Crystal & Functional & Remark & Work of separation [J/m²] \\
\hline
TiN(001) on Bi2O3(−101) (bismite structure) & ML-r2SCAN+rVV10 & this method failed a lab check & 1.0 \\
RuAl(110)/Sc$_2$Si$_2$O$_7$(110) (thortveitite structure) & ML-r2SCAN+rVV10 & this method failed a lab check & 1.0 \\
Pb(001)/LiTaO$_3$(11$\bar{2}$0) (lithium niobate structure) & ML-r2SCAN+rVV10 & this method failed a lab check & 0.4 \\
CuAu(101)/AlF$_3$(01$\bar{1}$2) (rhombohedral trifluoride structure) & ML-r2SCAN+rVV10 & this method failed a lab check & 0.4 \\
Os(0001) on MoB2(10−14) (rhombohedral MoB2 structure) & ML-r2SCAN+rVV10 & this method failed a lab check & 4.4 \\
Al(001)/Hf-terminated SrHfO$_3$(101) (orthorhombic perovskite structure) & ML-r2SCAN+rVV10 & this method failed a lab check & 1.4 \\
Na(110)/TiO$_2$(101) (anatase structure) & ML-r2SCAN+rVV10 & this method failed a lab check & 1.1 \\
Ca(111)/Sr-terminated SrZrO$_3$(101) (orthorhombic perovskite structure) & ML-r2SCAN+rVV10 & this method failed a lab check & 1.0 \\
TiN(001)/Li$_2$CO$_3$(001) (zabuyelite structure) & ML-r2SCAN+rVV10 & this method failed a lab check & 0.5 \\
W(110)/NbN(001) (rock salt structure) & ML-r2SCAN+rVV10 & this method failed a lab check & 3.5 \\
Co(0001)/PbF$_2$(111) (fluorite structure) & ML-r2SCAN+rVV10 & this method failed a lab check & 0.8 \\
Al(111)/LaInO$_3$(100) (orthorhombic perovskite structure) & ML-r2SCAN+rVV10 & this method failed a lab check & 1.8 \\
Bi(0001)/MgTiO$_3$(10$\bar{1}$4) (ilmenite structure) & ML-r2SCAN+rVV10 & this method failed a lab check & 0.3 \\
TiAl(101)/Mo-terminated Mo$_3$Si(001) (A15 structure) & ML-r2SCAN+rVV10 & this method failed a lab check & 3.8 \\
Pt(111)/BeAl$_2$O$_4$(100) (olivine structure) & ML-r2SCAN+rVV10 & this method failed a lab check & 1.6 \\
Pt(001) on Ta-ended Ta2N(10−11) (ε-Fe2N structure) & ML-r2SCAN+rVV10 & this method failed a lab check & 6.0 \\
Pb(111)/Sr-terminated SrZrO$_3$(101) (orthorhombic perovskite structure) & ML-r2SCAN+rVV10 & this method failed a lab check & 0.6 \\
Pb(001)/Ta-terminated Ta$_2$N(10$\bar{1}$1) (ε-Fe2N structure) & ML-r2SCAN+rVV10 & this method failed a lab check & 2.7 \\
Sb(0001) on ZnGa2O4(001) (spinel structure) & ML-r2SCAN+rVV10 & this method failed a lab check & 0.5 \\
Cd(0001)/Ta$_3$N$_5$(011) (pseudobrookite structure) & ML-r2SCAN+rVV10 & this method failed a lab check & 0.7 \\
Ni(001)/Li$_2$O(111) (antifluorite structure) & ML-r2SCAN+rVV10 & this method failed a lab check & 0.9 \\
RuAl(110)/CdF$_2$(111) (fluorite structure) & ML-r2SCAN+rVV10 & this method failed a lab check & 1.0 \\
Pb(111)/PdCoO$_2$(01$\bar{1}$2) (delafossite structure) & ML-r2SCAN+rVV10 & this method failed a lab check & 1.3 \\
Ca(001)/ZrO2-terminated BaZrO$_3$(001) (cubic perovskite structure) & ML-r2SCAN+rVV10 & this method failed a lab check & 1.3 \\